Machine-learning estimates, not calculations

Calculations on hexagonal SrPd5(10-10) on top of monoclinic ZnV2O6(10-1) with ML-r²SCAN+rVV10 (remark: this method failed a lab check: work of separation) yield a work of separation of 1.49 J/m².